Learned estimates of DFT results for known or invented materials.

Ni2Si3O8 in R-3m by ML-r2SCAN+U -> elastic shear modulus 90 GPa
Ni4Cu3O6S in Im-3m by ML-DFT-r2SCAN -> elastic shear modulus 66 GPa